# Estimates from a network trained on simulations

Within ML-r2SCAN, VGe2 on ZnTe(001) is found to have an interfacial energy of 1.1 J m-2.

TaIr/AlAs(001) was studied in ML-r2SCAN, where its interfacial energy equals 1.2 J m-2.

Within ML-r2SCAN, TaRh3 on AlP(001) is found to have an interfacial energy of 0.6 J m-2.

Ni2In/SiGe(110) was studied in ML-r2SCAN, where its interfacial energy equals -0.3 J m-2.

Within ML-r2SCAN, Ni2In3/CdS(000-1) is found to have an interfacial energy of 0.6 J m-2.

Within ML-r2SCAN, W5Si3/H-terminated diamond(111) is found to have an interfacial energy of 1.1 J m-2.

YIn/SiGe(001) was studied in ML-r2SCAN, where its interfacial energy equals -0.3 J m-2.

Within ML-r2SCAN, TiRh3 on Si(001) is found to have an interfacial energy of -1.0 J m-2.

Within ML-r2SCAN, CuAl on CdSe(0001) is found to have an interfacial energy of 0.6 J m-2.

CoSi2/GaN(000-1) was studied in ML-r2SCAN, where its interfacial energy equals 1.4 J m-2.

Within ML-r2SCAN, Be/H-terminated diamond(001) is found to have an interfacial energy of 2.1 J m-2.

Within ML-r2SCAN, YIn on Si(001) is found to have an interfacial energy of 0.0 J m-2.

Pt7Cu on β-Ga2O3(-201) was studied in ML-r2SCAN, where its interfacial energy equals 1.8 J m-2.

Within ML-r2SCAN, ScPd2Ga on AlN(000-1) is found to have an interfacial energy of 1.4 J m-2.

HfC/Ga2AsSb(110) was studied in ML-r2SCAN, where its interfacial energy equals 0.8 J m-2.

LaSi/InAs(110) was studied in ML-r2SCAN, where its interfacial energy equals -0.8 J m-2.